Estimates for ideal, clean interfaces

Formula; Functional; Remark; W_sep [J/m2]
rhombohedral copper gallium oxide (01-12) covered by tetragonal ditantalum silicide (101); ML-predicted r2SCAN+rVV10; this method failed a lab check: work of separation; 1.7
Fm-3m La(100) on Pm-3m MgPd(111); ML-predicted r2SCAN+rVV10; -; 3
Pm-3m PrCd(110) on Fm-3m NaF(100); ML-predicted r2SCAN+rVV10; this method failed a lab check: work of separation; 0.4
tetragonal copper gallium diselenide (101) covered by B2 TbMg (100); ML-predicted r2SCAN+rVV10; this method failed a lab check: work of separation; 2.8
rhombohedral RbErO₂ (0001) covered by orthorhombic lanthanum yttrium oxide (110); ML-predicted r2SCAN+rVV10; -; 0.6
tetragonal lanthanum oxychloride (001) covered by tetragonal Ba₄Sb₂O (001); ML-predicted r2SCAN+rVV10; -; 0.3
rhombohedral RbHoO₂ (0001) covered by B2 YAg (110); ML-predicted r2SCAN+rVV10; this method failed a lab check: work of separation; 0.3
Fm-3m Ir(100) on C2/m Hf2Te(001); ML-predicted r2SCAN+rVV10; -; 3.1
double perovskite tricalcium tungstate (001) covered by fluorite-type mercuric fluoride (100); ML-predicted r2SCAN+rVV10; -; 2.2
bcc sodium (100) covered by MoSi2-type TaNi₂ (001); ML-predicted r2SCAN+rVV10; -; 1.8
orthorhombic iridium monosilicide (011) covered by orthorhombic zirconium monosilicide (010); ML-predicted r2SCAN+rVV10; -; 2.8
P-4m2 Ga2AsP(112) [zincblende (110)] on F-43m GaAs(110); ML-predicted r2SCAN+rVV10; -; 1.8